amorphous Hf36Al28Zr21Nb15 oxide / ML-DFT-r2SCAN (remark: a learned potential made the glass) / dielectric constant κ (static) 18
crystalline W3GaN4 on amorphous ZrO2 with 2 O/nm² between them / ML-DFT-r2SCAN (remark: a learned potential made the glass; this method failed a lab check) / eWF 4.1 eV
amorphous Ge21Sb3Se52Te24 / ML-r2SCAN+rVV10 (remark: a learned potential made the glass) / E 16 GPa
Ba2Ni2Ga (#65) / ML-DFT-r2SCAN / estimated bandgap 0.0 eV